These calculated values have been blurred a little, so none is exact.

When the PbTi₃O₇(100)/SiGe(110) interface is treated with approximate r2SCAN+rVV10 with HSE06 band edges, the valence offset (film less substrate) is -1.70 eV.
For a system consisting of monolayer PdSe2 on Zr(0001) (remark: the sheet didn't stay whole; this method failed a lab check: a barrier's change between two contacts, against spectra), the approximate r2SCAN+rVV10 with HSE06 band edges hole barrier is 0.26 eV.
Based on approximate r²SCAN, the segregation energy (from the interior of Si) for Tl in place of Ge or Si at the interface of Si0.75Ge0.25 on Si(001) (1.69×10¹⁴ per cm²) (remark: the alloy is an ordered stand-in) is estimated at -0.1 eV.
We consider O on C's site next to O on C's site in 3C-SiC (F-43m), for which the approximate r²SCAN metastable transition level above valence band (+3/+2) is 0.0 eV.
Note on an interfacial Pb_Ge or Pb_Si defect in the Si₀.₇₅Ge₀.₂₅/Si(110) heterostructure (areal density 1.19 × 10¹⁴ cm⁻²) (remark: the alloy is an ordered stand-in): segregation energy (from the interior of Si0.75Ge0.25) with approximate HSE is 0.0 eV.
